Values estimated by a neural network for known or invented materials:

Task: estimate the ML-r2SCAN meta-GGA result for Pt3V3Ru2 in R32.
Answer: plasma energy ħω_p 2.8 eV

Task: estimate the ML-r2SCAN meta-GGA result for the interface between ScRu and β-Ga$_{2}$O$_{3}$(100).
Answer: interfacial energy per unit area (γ$_{int}$) -3.0 J/m²

Task: estimate the ML-r2SCAN with HSE06 band edges result for N incorporated on the O sublattice ($\mathrm{N_{O}}$) in B3 O8 Tc1 in Pna2$_{1}$ (remark: further charges may be stable).
Answer: (1+/0) level relative to the valence band maximum 1.0 eV

Task: estimate the ML-DD-RSH-CAM result for Sn incorporated on the In sublattice ($\mathrm{Sn_{In}}$) in ordered In$_{0.75}$Al$_{0.25}$P in P$\bar{4}$3m (remark: further charges may be stable).
Answer: (1+/0) level relative to the valence band maximum 2.1 eV

Task: estimate the ML-r2SCAN+rVV10 result for GdCdSe2I in C2/m.
Answer: m$_{h}$* 0.9 mₑ

Q: What does ML-r2SCAN meta-GGA give for the interface between NiSb$_{2}$ and c-BN(110)?
A: The interfacial energy per unit area (γ$_{int}$) is 3.8 J/m².

Task: estimate the ML model of an optimally tuned hybrid with spin-orbit coupling result for In1 Li1 Mg2 Te4 in I$\bar{4}$2m.
Answer: predicted E$_{gap}$ 3.1 eV

Q: What does ML-r2SCAN+rVV10 give for Ga(010) on Ti-ended TiB2(0001) (aluminium diboride structure) (remark: this method failed a lab check)?
A: The ideal work of separation is 3.8 J/m².